Estimates for ideal, clean interfaces

TaN(10-10) (P-62m) grown on Mo2C(010) (Pbcn) | estimated r2SCAN+rVV10 | work of separation 5.19 J/m²
PaIr3(110) (Pm-3m) grown on TiAlN2(110) (P4/mmm) [rock salt (100)] | estimated r2SCAN+rVV10 | work of separation 3.02 J/m²
LiZn(111) (Fd-3m) grown on BaF2(111) (Fm-3m) | estimated r2SCAN+rVV10 (remark: this method failed a lab check: work of separation) | work of separation 0.99 J/m²
P-6m2 MoP(0001) on C2/m TaTe2(20-1) | estimated r2SCAN+rVV10 | work of separation 2.17 J/m²
C2/m Nb2Se(001) on P6/mmm LaCu2(10-11) | estimated r2SCAN+rVV10 | work of separation 1.57 J/m²
AuSn(0001) (P6_3/mmc) grown on Ga(001) (Cmce) | estimated r2SCAN+rVV10 | work of separation 1.99 J/m²
LaGaO3(110) (Pnma) grown on Si2N2O(100) (Cmc2_1) | estimated r2SCAN+rVV10 | work of separation 2.68 J/m²
Ba3SnO(100) (Pm-3m) grown on TmOI(001) (P4/nmm) | estimated r2SCAN+rVV10 (remark: this method failed a lab check: work of separation) | work of separation 0.91 J/m²
Ir(100) (Fm-3m) grown on Pt(110) (Fm-3m) | estimated r2SCAN+rVV10 | work of separation 5.16 J/m²
NiGe(001) (Pnma) grown on Al(100) (Fm-3m) | estimated r2SCAN+rVV10 | work of separation 2.27 J/m²
Ni3Ge(110) (Pm-3m) grown on Nb(100) (Im-3m) | estimated r2SCAN+rVV10 | work of separation 4.9 J/m²
Hf5Te4(100) (I4/m) grown on Ge4As2Te7(0001) (R-3m) | estimated r2SCAN+rVV10 (remark: this method failed a lab check: work of separation) | work of separation 0.42 J/m²